Rough figures, taken from calculations and perturbed at random

With approximate DFT-HSE06, we obtain for the C_O–Ta_Hf complex in ferroelectric orthorhombic HfO₂ a (−1/−3) thermodynamic transition level above the valence band edge of 5.53 eV.